Machine-learning estimates, not calculations

When the B_Si-Sb_Si complex in 4H-SiC is calculated with surrogate HSE06, the binding energy when E_F lies at mid-gap is 0.62 eV.

When a complex of substitutional germanium on the lanthanum sublattice and sulfur on the oxygen site in rhombohedral LaAlO3 is calculated with surrogate HSE06, the complex binding energy with E_F at mid-gap is 1.23 eV.

When P substituting for Si paired with the Li_i defect at nearest-neighbour distance in beta-Si3N4 (space group P63/m) is calculated with ML-estimated HSE06, the binding energy (positive if they attract) (Fermi level at mid-gap) is -0.55 eV.

We ran ML-HSE06 on a complex of interstitial Cl and Au occupying one Si site at nearest-neighbour separation in diamond cubic Si (space group Fd-3m) and found that its binding energy of the +1 complex is 0.85 eV.

When a Mg atom occupying a La site next to Zn in place of one La atom in hexagonal La2O3 is calculated with ML-estimated HSE06, the fixed-charge binding energy for Mg_La(-1) + Zn_La(-1) → Mg_La–Zn_La(-2) is 0.14 eV.

We ran ML-HSE06 on a complex of a single As atom replacing Ge and the Cd-on-Ge substitution at nearest-neighbour separation in quartz-type GeO2 and found that its binding energy at E_F = the conduction band's bottom is -0.16 eV.

When silicon substituting for zirconium paired with a Fe_i interstitial in baddeleyite (ZrO2) is calculated with ML-estimated HSE06, the binding energy of the complex formed via Si_Zr(-1) + Fe_i(0) → Si_Zr–Fe_i(-1) is 1.02 eV.

We ran ML-HSE06 on the nearest-neighbour pair of In substituting for Al and a single Ni atom replacing Al in theta-Al2O3 (space group C2/m) and found that its fixed-charge binding energy (q = -1) is 0.02 eV.

When Ta on B's site next to interstitial F in bulk hexagonal BN is calculated with ML-HSE06, the binding energy at E_F = the conduction band's bottom is 0.68 eV.

When interstitial Cl and substitutional Mg on the In site on neighbouring sites in cubic InP (space group F-43m) is calculated with ML-predicted HSE06, the neutral binding energy is 1.74 eV.

We ran ML-estimated HSE06 on Br at a N site paired with Fe replacing an Al atom in wurtzite AlN and found that its binding energy (positive if they attract) (Fermi level at the conduction band's bottom) is 0.93 eV.

When a single Mg atom replacing C and one In atom in place of a host C atom on neighbouring sites in diamond is calculated with ML-predicted HSE06, the energy released by the reaction In_C(+1) + Mg_C(+1) → In_C–Mg_C(+2) is 6.11 eV.

We ran surrogate HSE06 on Ga on Sb's site next to interstitial Cu in zinc-blende GaSb and found that its binding energy associated with Ga_Sb(-1) + Cu_i(+1) → Ga_Sb–Cu_i(0) is 0.61 eV.

We ran ML-HSE06 on Si substituting for N immediately neighbouring one Li atom in an interstitial position in Si2N2O (space group Cmc21) and found that its complex binding energy for total charge +1 is 0.3 eV.

When the nearest-neighbour configuration of one Si atom in place of a host Ga atom and Cd occupying one Ga site in zinc-blende GaAs is calculated with surrogate HSE06, the binding energy (positive if they attract) (Fermi level at the conduction band's bottom) is 0.34 eV.

When Ga on Hf's site next to Sn on Si's site in hafnon, HfSiO4 is calculated with ML-predicted HSE06, the binding energy for Ga_Hf(+1) + Sn_Si(0) → Ga_Hf–Sn_Si(+1) is 0.58 eV.